Within ML-r2SCAN+rVV10, two-layer CaPSe$_3$ (remark: this method failed a lab check) is found to have an energy per unit area required to separate the layers of 0.215 J m-2.